# Approximate values from a learned model for real and hypothetical materials (not simulated directly)

formula; symmetry; system; functional; remark; result
Ti3O4; I4/mmm, No. 139; -; ML-r2SCAN; -; estimated band gap 0.00 eV
PbCoGe2S6; C2/m; -; ML-r2SCAN+U; -; valence-band hole effective mass 1.92 m0
Cs2AuBr5; I4mm, No. 107; neutral Br monovacancy, Br-rich; ML-r2SCAN+rVV10; -; formation energy 0.85 eV
amorphous Al2O3-HfO2-ZrO2 (molar ratio 32.5:35.8:31.8); -; -; ML-r2SCAN; a learned potential made the glass; static dielectric constant 15.2
Cu2MoO6; Fddd, No. 70; Cu-site Mg; ML-HSE06; further charges may be stable; charge-state transition level (+/0) referenced to the VBM 0.56 eV
TiO2 (110) (rutile structure)/Y (0001) interface; -; -; ML-r2SCAN+rVV10; this method failed a lab check; W_sep 3.65 J m⁻²
amorphous Si0.67Al0.33O0.56N0.85; -; -; ML-r2SCAN+rVV10; a learned potential made the glass; gravimetric density 2.95 g/cm^3
CaSnxTi1−xO3 (x = 0.25)/BaHfxTi1−xO3 (x = 0.75) heterojunction, coherently strained to (001)-oriented SrZr0.5Hf0.5O3; -; -; an ML model of a dielectric-dependent hybrid + SOC; this method failed a lab check; ΔE_c (BaHf0.75Ti0.25O3 relative to CaSn0.25Ti0.75O3) 0.52 eV
ZrMoTi; I4/mmm, No. 139; -; ML-r2SCAN; -; resistivity ρ at 300 K 61 micro-ohm cm
MnO(SO4); P-1, No. 2; -; ML-r2SCAN+U; -; high-frequency relative permittivity 6.88
Hf2TaN3; P-3m1; -; ML-r2SCAN; -; bare plasma frequency ω_pl 8.05 eV
Ta2C (0001) (anti-CdI2 type)/Ir (001) interface; -; -; ML-r2SCAN+rVV10; this method failed a lab check; W_sep 6.59 J m⁻²
AuSi4; Ccce; Au and Si on each other's sites, charge: 0; ML-r2SCAN; -; site-exchange energy for two neighboring atoms 0.98 eV
Pm-3m Sr3SnO (110)/Pbca ZnSb (010) interface; -; -; ML-r2SCAN+rVV10 with HSE06 band edges; this method failed a lab check; n-type barrier height 0.33 eV
Ba2In4SiAsAu2; Cmcm, No. 63; -; ML-HSE06; -; estimated band gap 0.00 eV
Rb2ZnBr4; P21/c, No. 14; -; ML-r2SCAN+rVV10; -; valence-band hole effective mass 3.9 m0